At the ML-r²SCAN, from the Fermi surface level, tetragonal Pt₃Co₂ (I4/mmm) shows a mean plasma frequency of 6.65 eV.